Estimates, from a fitted model

# ML-estimated atomic volume [Å³]; ML-estimated heat of formation [eV/atom]; ML-estimated modulus of rigidity [GPa]
SnNb<sub>15</sub>S<sub>16</sub>: 17.09 -1.10 74
CuRbP<sub>2</sub>: 24.2 -0.36 18.3
cobalt(II) fluorosulfate: 12.92 -1.65 18.8
TlAsS<sub>6</sub>P<sub>2</sub>: 23.8 -0.35 10.4
Li<sub>2</sub>NaH<sub>4</sub>IN<sub>2</sub>O<sub>2</sub>: 13.56 -0.95 9.5
Ca<sub>4</sub>H<sub>9</sub>PbBr<sub>2</sub>: 15.09 -0.82 22.0
Cl2F6H10Hf5O4S2: 14.12 -2.08 20.4
Cs4CoWC8Br3O8: 22.0 -1.17 9.5
Tl<sub>10</sub>Te<sub>6</sub>Mo<sub>3</sub>S<sub>12</sub>: 28.6 -0.39 9.8
Lu<sub>2</sub>GeO<sub>2</sub>N<sub>2</sub>: 13.83 -2.27 63
Ce<sub>3</sub>Li<sub>3</sub>Ge<sub>2</sub>I<sub>4</sub>O<sub>20</sub>: 13.92 -1.95 32.7
IrSO: 13.53 -0.67 74
CuCaAs<sub>2</sub>: 19.84 -0.67 29.7
Pb<sub>2</sub>MoMgO<sub>6</sub>: 13.12 -1.94 44.8
Ce<sub>2</sub>Si: 27.8 -0.59 25.0
Gd<sub>3</sub>NdB<sub>4</sub>O<sub>12</sub>: 11.57 -3.38 59